the HfIr₃/Si(100) contact was studied in ML-r2SCAN, where its interface energy equals -0.1 J/m².

Within ML-r²SCAN with HSE06 band edges, an O interstitial in C₁₈H₁₈N₄O₄ in P1̄ (defect formation energy minimized over growth conditions) (remark: further charges may be stable) is found to have an energy of defect formation with the Fermi level at the gap centre of 1.6 eV.

crystalline W₃Lu/a-HfSiO₄, with 7 interfacial O atoms per nm² was studied in ML-r2SCAN (remark: a learned potential made the glass), where its W_sep (unrelaxed) equals 2.3 J/m².

Within ML-r2SCAN, K3Ba3LiICl9 in R-3 is found to have a G-modulus of 10 GPa.